Values estimated by a neural network (not calculations):

Formula & Method & Remark & Electron barrier [eV] \\
\hline
amorphous Al₀.₉B₀.₁N/Si insulator-semiconductor interface & ML-r2SCAN with hybrid band edges & a learned potential made the glass; this method failed a lab check & 1.0 \\